Estimates for ideal, clean interfaces

1. P63mc Ru7B3(0001) on C2/m In2Ge2O7(010): estimated r2SCAN+rVV10 (remark: this method failed a lab check: work of separation) work of separation 2.52 J/m²
2. orthorhombic BaAg2(112) covered by tetragonal Zr2Si(101): estimated r2SCAN+rVV10 work of separation 1.82 J/m²
3. α-Mg3Sb2(0001) covered by rhombohedral TlBiS2(10-14): estimated r2SCAN+rVV10 work of separation 1.03 J/m²
4. Pnma SrCO3(100) on P3121 AlPO4(0001): estimated r2SCAN+rVV10 work of separation 1.37 J/m²
5. kagome CoSn(0001) covered by face-centered cubic Ag(111): estimated r2SCAN+rVV10 work of separation 2.35 J/m²
6. hexagonal Ti2AlC(0001) covered by cubic TiW(110) [bcc (110)]: estimated r2SCAN+rVV10 work of separation 4.49 J/m²
7. trigonal MgCl2(0001) covered by cubic Rb2TeCl6(111): estimated r2SCAN+rVV10 work of separation 0.19 J/m²
8. monoclinic MoO2(100) covered by cubic YB6(111): estimated r2SCAN+rVV10 work of separation 2.19 J/m²